Machine-learning estimates, not calculations

{"compound": "α-Al2O3", "space_group": "R-3c", "system": "single N interstitial adjacent to Fe at a site normally held by Al", "method": "estimated HSE06", "remark": "shallow levels aren't counted", "energy of the +3/+2 transition below the conduction band bottom [eV]": 7.88}